Estimates, from a fitted model

Each compound, then its ML-estimated band gap [electron volts]
Rb2ZnGe5Se6S6, 2.55
Mn4Sb2MoO13, 2.23
Li2CdGeS3.8Se0.2, 3.08
KAg3TeH6F4, 3.10
K1.8Cs0.2ZrCl6, 4.39
MoSe1.88S0.12, 1.53
PbMo0.77W0.23O4, 3.43
B4Ag6CuO10, 2.03
MgAlNdO4, 5.81
GaN0.96As0.04, 2.85
Co2PN3, 1.61
Ta2AgAsTe10, 0.46
Ca3Fe2O5Cl1.98I0.02, 2.09
OCl, 4.73
Fe0.5993Mg1.7977Mn0.588O4, 1.83
GaCuF5, 4.15
RbNb0.95Ta0.05TeO6, 3.28
Sn0.98Sb2Te4Si0.02, 0.34
MgCr3ClO5, 2.75
Al0.98Ga0.02P, 2.50
Ba2AsSb0.8P0.2Se5, 1.39
Li3MoBrO4 [P4/nmm], 4.33
Tl2TeSe2.4S0.6, 1.18
Ca3O2, 1.52